# Estimates from a network trained on simulations for real and hypothetical materials (not calculations)

ML-DFT (r2SCAN) run on Sr10MgOs4O20 in I4/m (remark: without LO-TO splitting) finished: maximum zone-center phonon frequency (no LO-TO splitting) = 784 cm⁻¹
ML-r²SCAN+rVV10 run on Ca2AlZn7Ge4 in Cmce finished: unscreened plasma frequency = 3.6 eV
ML-r²SCAN+rVV10 with HSE06 band edges run on monolayer SnS2 on Cu(111) (remark: this method failed a lab check) finished: φBn = 0.3 eV
ML-DFT (r2SCAN) run on film of largely disordered HfPb on amorphous HfO2 (remark: a learned potential made the glass; this method failed a lab check) finished: gate electrode EWF = 3.5 eV